Surrogate-model predictions

4H-SiC, Be on the Si site next to substitutional Cl on the Si sublattice / ML-estimated HSE06 (remark: shallow levels aren't counted) / +1/0 thermodynamic level (from VBM): 1.47 eV
diamond cubic Si (space group Fd-3m), nearest-neighbor pair of a silicon atom at an interstitial site and a Co_i interstitial / estimated HSE06 (remark: shallow levels aren't counted) / location of ε(+1/0) above the valence band edge: 0.56 eV
monoclinic HfO2, 1NN complex of the Se_O substitutional defect with substitutional Nb on the Hf site / ML-predicted HSE06 (remark: shallow levels aren't counted) / +5/+3 thermodynamic level (from VBM): 0.96 eV
rutile SnO2, F_O-Re_Sn complex / ML-estimated HSE06 (remark: shallow levels aren't counted) / energy of the +3/+2 transition above the valence band top: 1.88 eV
α-quartz SiO2 (space group P3221), complex of Re in place of one Si atom and Zr at a Si site / estimated HSE06 (remark: shallow levels aren't counted) / ε(+2/+1) above the valence band maximum: 1.75 eV
α-Al2O3, I on O's site next to a vacancy of Al / ML-estimated HSE06 (remark: shallow levels aren't counted) / transition level above valence band (+4/+2): 0.53 eV
wurtzite GaN, substitutional W on the Ga sublattice beside F in place of one N atom / ML-HSE06 (remark: shallow levels aren't counted) / ε(+1/0) − E_V: 2.87 eV
β-Si3N4, nearest-neighbor pair of Be replacing a Si atom and Al in place of one Si atom / surrogate HSE06 (remark: shallow levels aren't counted) / thermodynamic charge transition level (+1/0) from the valence band: 0.08 eV
HfZrO4 (space group Pc), single Zr vacancy and the Ba-on-Zr substitution on neighbouring sites, an ordered alloy / estimated HSE06 (remark: shallow levels aren't counted) / E(-1/-2) − E_VBM: 1.77 eV
bixbyite In2O3, interstitial Cu atom directly beside a single Te atom replacing O / ML-predicted HSE06 (remark: shallow levels aren't counted) / energy of the +5/+4 transition above the valence band top: 0.25 eV
monoclinic ZrO2 (space group P21/c), P occupying one O site in the first coordination shell of Ba substituting for Zr / ML-HSE06 (remark: shallow levels aren't counted) / thermodynamic charge transition level (+5/+3) from the valence band: 1.68 eV
wurtzite ZnO, Ag-on-Zn substitution with the Zn vacancy as its nearest neighbour / ML-estimated HSE06 (remark: shallow levels aren't counted) / (-2/-3) level measured from the valence band maximum: 2.46 eV